Values estimated by a neural network for real and hypothetical materials

Q: What does ML-r²SCAN give for Ra$_{2}$HBr$_{2}$F in P4/nmm?
A: The mean electron mass is 0.55 electron masses.

Task: estimate the ML-r²SCAN result for Cs$_{2}$AsO$_{3}$F in Pnma.
Answer: mean electron mass 0.50 electron masses

Q: What does ML-r²SCAN give for Rb$_{3}$AsW$_{3}$S$_{4}$O$_{9}$ in Pmn2$_{1}$ (at 300 K)?
A: The isotopically pure lattice thermal conductivity is 0.53 W/(m K).

Q: What does ML-r²SCAN give for Cs$_{2}$Zr$_{6}$O$_{13}$ in C2/m?
A: The hole mass is 9.5 m_e.

Task: estimate the ML-r²SCAN result for Ca$_{3}$Mg$_{2}$Zn$_{7}$ in R$\bar{3}$m.
Answer: shear modulus 30.8 GPa

Q: What does ML-r²SCAN give for Ca$_{4}$BeO$_{5}$ in Pca2$_{1}$?
A: The energy of formation is -3.08 eV per atom.

Q: What does ML-HSE give for Lu3Ti2SnS12 in P21/c?
A: The estimated band gap is 0.59 eV.

Q: What does ML-HSE give for CsSeS3 in P1?
A: The estimated band gap is 2.36 eV.